{"compound": "CaNi8Cd7O16 (120)", "space_group": "C2/m", "method": "ML-r²SCAN", "ionisation energy [eV]": 4.2}
{"compound": "Mg3Al3CdSiTe3As5 (012)", "space_group": "P-1", "method": "ML-r2SCAN+rVV10", "ionisation energy [eV]": 5.5}
{"compound": "Ag2SiS3", "space_group": "C2/c", "system": "(20-1) surface", "method": "ML-r2SCAN+rVV10", "ionisation energy [eV]": 5.7}
{"compound": "Sr2Be3O5 (100)", "space_group": "Immm", "method": "ML-r²SCAN", "ionisation energy [eV]": 4.6}
{"compound": "Fe2W3O12", "space_group": "P-1", "system": "(100) surface", "method": "ML-r2SCAN+U+rVV10", "ionisation energy [eV]": 8.3}
{"compound": "Rb2SnCl4 (010)", "space_group": "P21212", "method": "ML-r2SCAN+rVV10", "ionisation energy [eV]": 5.5}
{"compound": "YIn2CuSiTe3 (51-1)", "space_group": "Cm", "method": "ML-r²SCAN", "ionisation energy [eV]": 4.7}
{"compound": "Mg4MnTe4Se (210)", "space_group": "I-4", "method": "ML-r2SCAN+rVV10", "ionisation energy [eV]": 5.8}